Surrogate-model predictions

Q: What does ML-r²SCAN+rVV10 give for P63/mmc NiSb(10-11) on Fd-3m CoCr2O4(100) (remark: this method failed a lab check: work of separation)?
A: The work of separation is 1.83 J m-2.

Task: estimate the ML-r²SCAN+rVV10 result for a cubic AuZn (110)/hexagonal Co (101̄1) junction.
Answer: work of separation 3.27 J m-2

Q: What does ML-r²SCAN+rVV10 give for Pnma Cr3C2(101) on P42/mnm CrO2(110)?
A: The work of separation is 3.36 J m-2.

Q: What does ML-r²SCAN+rVV10 give for a hexagonal Tb (101̄0)/cubic TmMg (110) junction?
A: The work of separation is 1.97 J m-2.

Q: What does ML-r²SCAN+rVV10 give for a hexagonal Mg (0001)/hexagonal LaZn₅ (101̄0) junction?
A: The work of separation is 1.8 J m-2.

Task: estimate the ML-r²SCAN+rVV10 result for a tetragonal TaAs (103)/monoclinic InTaO₄ (110) junction (remark: this method failed a lab check: work of separation).
Answer: work of separation 1.24 J m-2

Task: estimate the ML-r²SCAN+rVV10 result for a cubic ScAuSn (110)/orthorhombic perovskite YScO₃ (001) junction.
Answer: work of separation 1.66 J m-2

Task: estimate the ML-r²SCAN+rVV10 result for an orthorhombic LaYO₃ (100)/orthorhombic ScAlN₂ (010) [wurtzite (10-10)] junction.
Answer: work of separation 1.79 J m-2

Q: What does ML-r²SCAN+rVV10 give for the OsB₂ (110) (ruthenium diboride type)–Ce (111) interface (remark: this method has passed no lab check, and failed one on pairs that react)?
A: The work of separation is 3.73 J m-2.

Task: estimate the ML-r²SCAN+rVV10 result for a cubic TaIr₃ (100)/anti-ThCr2Si2-type Gd₂BiO₂ (001) junction.
Answer: work of separation 4.06 J m-2

Task: estimate the ML-r²SCAN+rVV10 result for Ti(0001) on Ta2Si(112) (CuAl2 structure) (remark: this method has passed no lab check, and failed one on pairs that react).
Answer: work of separation 4.65 J m-2

Task: estimate the ML-r²SCAN+rVV10 result for a cubic LaZn (110)/orthorhombic GeS (100) junction (remark: this method failed a lab check: work of separation).
Answer: work of separation 1.19 J m-2

Q: What does ML-r²SCAN+rVV10 give for the MoC (101̄0) (tungsten carbide type)–Ti (0001) interface (remark: this method has passed no lab check, and failed one on pairs that react)?
A: The work of separation is 6.37 J m-2.

Task: estimate the ML-r²SCAN+rVV10 result for a hexagonal Mg (101̄1)/orthorhombic perovskite SrNbO₃ (010) junction.
Answer: work of separation 1.17 J m-2

Task: estimate the ML-r²SCAN+rVV10 result for an orthorhombic Te₂SO₇ (010)/tetragonal BaHfN₂ (001) junction.
Answer: work of separation 0.46 J m-2

Task: estimate the ML-r²SCAN+rVV10 result for a hexagonal Hf (101̄1)/cubic TiRu (110) junction.
Answer: work of separation 4.33 J m-2

Task: estimate the ML-r²SCAN+rVV10 result for a tetragonal TiAl₃ (001)/orthorhombic PtGe₂ (010) junction.
Answer: work of separation 2.94 J m-2

Q: What does ML-r²SCAN+rVV10 give for Pm-3m TbMg(100) on Pm-3n Mo3Ga(100)?
A: The work of separation is 3.23 J m-2.

Q: What does ML-r²SCAN+rVV10 give for a cubic TbHg (100)/kesterite-type Cu₂ZnGeTe₄ (100) junction (remark: this method failed a lab check: work of separation)?
A: The work of separation is 2.29 J m-2.

Q: What does ML-r²SCAN+rVV10 give for a face-centered cubic Ni (111)/trigonal MgCl₂ (0001) junction (remark: this method failed a lab check: work of separation)?
A: The work of separation is 0.32 J m-2.

Q: What does ML-r²SCAN+rVV10 give for a rhombohedral InF₃ (011̄2)/tetragonal MgF₂ (100) junction?
A: The work of separation is 0.98 J m-2.

Q: What does ML-r²SCAN+rVV10 give for Cmcm YGe(001) on Fm-3m Cu(100)?
A: The work of separation is 2.25 J m-2.

Task: estimate the ML-r²SCAN+rVV10 result for a tetragonal TaMoN (001)/t-HfO₂ (001) junction (remark: this method failed a lab check: work of separation).
Answer: work of separation 2.37 J m-2

Q: What does ML-r²SCAN+rVV10 give for the GeO₂ (100) (rutile structure)–Y (0001) interface (remark: this method failed a lab check: a work of adhesion's change between two substrates)?
A: The work of separation is 4.52 J m-2.

Q: What does ML-r²SCAN+rVV10 give for Al(111) on W-ended W2B(001) (CuAl2 structure) (remark: this method has passed no lab check, and failed one on pairs that react)?
A: The work of separation is 4.41 J m-2.

Q: What does ML-r²SCAN+rVV10 give for Pm-3m RuAl(110) on Fm-3m Au(111)?
A: The work of separation is 3.01 J m-2.

Q: What does ML-r²SCAN+rVV10 give for a tetragonal CoPt (100)/tetragonal Pd₄Se (100) junction?
A: The work of separation is 3.61 J m-2.

Task: estimate the ML-r²SCAN+rVV10 result for a tetragonal Hf₅Te₄ (100)/B2 TmTl (110) junction.
Answer: work of separation 1.25 J m-2

Task: estimate the ML-r²SCAN+rVV10 result for a TiSi₂ (010) (Cmcm)/cubic CoSi₂ (110) junction.
Answer: work of separation 3.36 J m-2

Task: estimate the ML-r²SCAN+rVV10 result for the O-terminated PdCoO₂ (0001) (delafossite type)–Li (110) interface (remark: this method has passed no lab check, and failed one on pairs that react).
Answer: work of separation 5.26 J m-2

Task: estimate the ML-r²SCAN+rVV10 result for a bcc Cs (111)/B32 LiGa (111) junction.
Answer: work of separation 0.36 J m-2

Q: What does ML-r²SCAN+rVV10 give for a hexagonal BN (0001)/tetragonal ThOTe (001) junction?
A: The work of separation is 0.34 J m-2.